{"compound": "Pd4SbAs", "space_group": "Cmc21, no. 36", "system": "(010) slab", "method": "ML-r2SCAN", "electron work function [eV]": 4.72}
{"compound": "CuLi2F5", "space_group": "C2/c, no. 15", "method": "ML-r2SCAN", "formation energy [eV per atom]": -2.46}
{"compound": "non-crystalline S-As-Si (28 at.% As and 24 at.% Si, balance S)", "method": "ML-r2SCAN+D3", "remark": "a learned potential made the glass", "predicted band gap Eg excluding band-tail states [eV]": 2.27}
{"compound": "Pt3Au2In8", "space_group": "Cmmm", "method": "ML-r2SCAN", "shear elastic modulus [GPa]": 29.0}